Surrogate-model predictions for real and hypothetical materials (not first-principles results):

## Cu4Ta2O9 (space group P-3c1), at 300 K
ML-r2SCAN+U results
100 × τ_4ph⁻¹/τ_total⁻¹ for heat-carrying modes: 13.4

## YZr3N5 (space group P212121), at 300 K
ML-r2SCAN results
100 × τ_4ph⁻¹/τ_total⁻¹ for heat-carrying modes: 6.2

## Ga2FeS4 (space group Fd-3m), for T = 300 K
ML-r2SCAN+U results
100 × τ_4ph⁻¹/τ_total⁻¹ for heat-carrying modes: 6.9

## Na2AgSiO4 (space group P2), at 300 K
ML-r2SCAN results
100 × τ_4ph⁻¹/τ_total⁻¹ for heat-carrying modes: 18.4

## Ag2CdTiS4 (space group I4cm), at 300 K
ML-r2SCAN results
100 × τ_4ph⁻¹/τ_total⁻¹ for heat-carrying modes: 36.7

## Bi3Zn2ScSe2S6 (space group P-1), for T = 300 K
ML-r2SCAN results
100 × τ_4ph⁻¹/τ_total⁻¹ for heat-carrying modes: 13.3

## In6Te6As8S12O3 (space group C2/m), for T = 300 K
ML-r2SCAN+rVV10 results
100 × τ_4ph⁻¹/τ_total⁻¹ for heat-carrying modes: 12.4

## La2GeAl2O8 (space group Pbcn), for T = 300 K
ML-r2SCAN results
100 × τ_4ph⁻¹/τ_total⁻¹ for heat-carrying modes: 6.4

## Ba3AsN (space group P63/mmc), for T = 300 K
ML-r2SCAN+rVV10 results
100 × τ_4ph⁻¹/τ_total⁻¹ for heat-carrying modes: 16.8

## C12H9N3O2S (space group P-1), for T = 300 K
ML-r2SCAN results
100 × τ_4ph⁻¹/τ_total⁻¹ for heat-carrying modes: 20.1

## Ca5As2OS (space group Cmc21), for T = 300 K
ML-r2SCAN+rVV10 results
100 × τ_4ph⁻¹/τ_total⁻¹ for heat-carrying modes: 12.2

## N (space group P63/mmc), at 300 K
ML-r2SCAN+rVV10 results
100 × τ_4ph⁻¹/τ_total⁻¹ for heat-carrying modes: 44.0